Formula	Functional	Remark	Work of interfacial separation per unit area [J/m²]
RuAl(110) on N-ended TaN(0001) (tungsten carbide structure)	ML-r2SCAN+rVV10	this method failed a lab check	4.17
Cu(111) deposited on MoSi2(001) (molybdenum disilicide type)	ML-r2SCAN+rVV10	this method failed a lab check	3.31
Pb(111) on C(110) (diamond structure)	ML-r2SCAN+rVV10	this method failed a lab check	1.95
Tl(0001) deposited on Zr-terminated Zr2SnC(0001) (211 MAX type)	ML-r2SCAN+rVV10	this method failed a lab check	2.38